| Crystal | Theory | Grain-boundary segregation free energy ΔG_seg [eV] |
|---|---|---|
| Ag host with H solute at T = 500 K | ML-r2SCAN | 0.00 |
| Ru host with In solute at T = 550 K | ML-r2SCAN | -0.74 |
| Rh host with Co solute at T = 550 K | ML-r2SCAN | -0.18 |
| Rh host with As solute at T = 700 K | ML-r2SCAN | -0.86 |